These calculated values have been blurred a little, so none is exact.

For reference, the approximate r²SCAN solute segregation energy ΔE$_{seg}$ referenced to a bulk-like site in Ge for B in place of Ge at the interface of GaAs on Ge(110) (1.46×10¹⁴ per cm²) is about 0.0 eV.
Result for sample 7 of silicon contacted by amorphous Ti$_{0.50}$Si$_{0.50}$ with the Si atom at site 3 of plane 2 (adjacent to 1 Ti and 4 Si) replaced by Ga, approximate r2SCAN (Ansatz, on VASP's structure) level, impurity segregation energy from the bulk: about -0.99 eV.
Approximate r2SCAN with HSE06 band edges electron barrier height for RhSi in contact with Si (111), with interfacial Er (remark: this method failed its lab check; 4f levels left out): about 0.16 eV.
Checked the approximate HSE06 metastable ε(+3/+2) − E$_v$ for N on O's site in InGaZnO4 (P2/m, an ordered alloy) and got 1.4 eV.
For Mg on Hf's site next to N on O's site in monoclinic HfO2 (P21/c), the approximate r²SCAN lowest obtained energy ΔE$_{min}$ at 4.6 Å defect spacing and charge -3, measured from the closest-pair configuration is about -0.42 eV.
For a system consisting of a Σ5(210) grain boundary in Mo with C in hole 3, the approximate r²SCAN segregation energy per point defect is about -2.31 eV.
Turning to a (20-21) grain boundary in Ru with C for its tight atom, the approximate r2SCAN (Ansatz, on a learned potential's structure, coarse mesh) segregation energy per point defect amounts to about 0.45 eV.
Approximate r2SCAN (VASP, relaxed) puts the impurity segregation energy from the bulk for the Sb-on-Si defect in atomic layer 3 (site 1, next to 4 Si atoms) of the Si/amorphous Ti$_{0.50}$Si$_{0.50}$ junction, sample 17 at -0.47 eV.
The predicted highest transition-state energy among solute hops for V$_{O}$-mediated F$_{O}$ diffusion in tetragonal zirconium dioxide (P4$_2$/nmc, 1+ charge state) (remark: At the highest saddle the closed shell isn't the lowest electronic state), using approximate HSE06, is about 2.02 eV.
Estimated partition energy ΔE$_{part}$ (Si$_{0.5}$Ge$_{0.5}$ − Si) for the Si$_{0.5}$Ge$_{0.5}$/Si(111) interface containing Cl interstitials (areal density 1.95 × 10¹⁴ cm⁻²) (remark: the alloy is an ordered stand-in) (approximate r²SCAN): about -0.26 eV.
Approximate r²SCAN | the Ge/Si(001) heterojunction with Cl incorporated interstitially at the interface (areal density 1.69 × 10¹⁴ cm⁻²) (remark: another sort of site lies lower) | solute segregation energy ΔE$_{seg}$ referenced to a bulk-like site in Si | about -0.09 eV
The approximate HSE06 prediction for the highest transition-state energy among solute hops of V$_{Mg}$-mediated Sc$_{Mg}$ diffusion in rock-salt magnesia (Fm-3m, 1- charge state) is 2.84 eV.
Our approximate HSE06 (Ansatz, unrelaxed) estimate of the Φ$_{Bn}$ shift for wide model 6 of the a-Ti$_{0.50}$Si$_{0.50}$/Si interface with B_Si in plane 2 (site 5, 4 Si in the first shell) is about 0.22 eV.
With approximate HSE06, the migration energy (E$_m$) for three-dimensional transport for V$_{As}$-mediated N$_{As}$ diffusion in zinc-blende gallium(III) arsenide (F-43m, 1+ charge state) is 2.6 eV.
Approximate HSE06 pair binding energy (neutral defects, isolated defects minus complex) for a N–Fe defect pair (N$_{O}$–Fe$_{Ga}$) in β-gallium(III) oxide: about 0.15 eV.
